Machine-learning estimates, not calculations

Task: estimate the estimated r²SCAN+rVV10 result for Cr(110) deposited on Si-ended V$_{3}$Si(111) (A15 structure) (remark: this method has passed no lab check, and failed one on pairs that react).
Answer: work of separation (WoS) 3.93 J/m2

Q: What does estimated r²SCAN+rVV10 give for a MoP$_{2}$(010)/GdAlO$_{3}$(001) junction (remark: this method failed a lab check: work of separation)?
A: The work of interfacial separation is 0.66 J/m2.

Q: What does estimated r²SCAN+rVV10 give for a Ta$_{5}$Si$_{3}$(110)/Al(110) junction?
A: The work of interfacial separation is 3.55 J/m2.

Task: estimate the estimated r²SCAN+rVV10 result for Im-3m Fe(100) on Pm-3m RbCaF3(100) (remark: this method failed a lab check: work of separation).
Answer: work of interfacial separation 0.4 J/m2

Q: What does estimated r²SCAN+rVV10 give for P6/mmm ThNi2(10-10) on P-3m1 AgScSe2(10-12) (remark: this method failed a lab check: work of separation)?
A: The work of interfacial separation is 2.03 J/m2.

Task: estimate the estimated r²SCAN+rVV10 result for Ca(001) deposited on HfSiO$_{4}$(100) (zircon structure) (remark: this method failed a lab check: a work of adhesion's change between two substrates).
Answer: work of separation (WoS) 1.26 J/m2

Q: What does estimated r²SCAN+rVV10 give for a NiS(11$\bar{2}$0)/Ti$_{2}$O(01$\bar{1}$1) junction?
A: The work of interfacial separation is 3.02 J/m2.

Task: estimate the estimated r²SCAN+rVV10 result for a MgCu$_{2}$(111)/InP(111)B junction (remark: this method failed a lab check: work of separation).
Answer: work of interfacial separation 2.15 J/m2

Q: What does estimated r²SCAN+rVV10 give for a PbSe(100)/OsAl$_{2}$(001) junction?
A: The work of interfacial separation is 1.44 J/m2.

Q: What does estimated r²SCAN+rVV10 give for a HoTl(100)/NiGe(001) junction?
A: The work of interfacial separation is 3.19 J/m2.

Task: estimate the estimated r²SCAN+rVV10 result for a GaSb(100)/BaSnO$_{3}$(100) junction.
Answer: work of interfacial separation 1.55 J/m2

Task: estimate the estimated r²SCAN+rVV10 result for a Pt$_{2}$Si$_{3}$(10$\bar{1}$0)/ScAs(100) junction.
Answer: work of interfacial separation 1.26 J/m2

Q: What does estimated r²SCAN+rVV10 give for an YB$_{4}$(001)/MoC(10$\bar{1}$0) junction?
A: The work of interfacial separation is 3.33 J/m2.

Q: What does estimated r²SCAN+rVV10 give for an IrGe(101)/Cu(100) junction?
A: The work of interfacial separation is 3.01 J/m2.

Task: estimate the estimated r²SCAN+rVV10 result for a Pt$_{5}$Se$_{4}$(001)/YSi(111) junction.
Answer: work of interfacial separation 2.12 J/m2

Task: estimate the estimated r²SCAN+rVV10 result for I-42d CuInSe2(110) on P4/nmm LaCuOSe(100).
Answer: work of interfacial separation 0.57 J/m2

Task: estimate the estimated r²SCAN+rVV10 result for a Pd$_{3}$B(110)/CaTi$_{2}$O$_{4}$(001) junction.
Answer: work of interfacial separation 2.09 J/m2

Task: estimate the estimated r²SCAN+rVV10 result for a TaNi$_{3}$(010)/BaSnO$_{3}$(110) junction (remark: this method failed a lab check: work of separation).
Answer: work of interfacial separation 3.02 J/m2

Task: estimate the estimated r²SCAN+rVV10 result for a TmN(100)/ZnSb$_{2}$O$_{6}$(100) junction.
Answer: work of interfacial separation 1.39 J/m2

Task: estimate the estimated r²SCAN+rVV10 result for an YB$_{2}$(10$\bar{1}$1)/TiSi$_{2}$(021) [Cmcm] junction.
Answer: work of interfacial separation 2.29 J/m2

Task: estimate the estimated r²SCAN+rVV10 result for a LaInO$_{3}$(001)/SrP(10$\bar{1}$0) junction.
Answer: work of interfacial separation 1.82 J/m2

Q: What does estimated r²SCAN+rVV10 give for a RbTbSe$_{2}$(0001)/InSe(0001) [P6$_{3}$/mmc] junction?
A: The work of interfacial separation is 0.24 J/m2.

Q: What does estimated r²SCAN+rVV10 give for a PrCd(110)/Dy$_{2}$O$_{3}$(110) junction (remark: this method failed a lab check: work of separation)?
A: The work of interfacial separation is 1.77 J/m2.

Q: What does estimated r²SCAN+rVV10 give for a Ba$_{2}$MgWO$_{6}$(100)/AlGaAs$_{2}$(001) [zincblende (100)] junction?
A: The work of interfacial separation is 1.49 J/m2.